# Learned estimates of DFT results for materials that may not exist

Calculations on PrO(NO3) (Pcca) with ML-r2SCAN meta-GGA yield a longitudinal speed of sound of 5.0 km/s.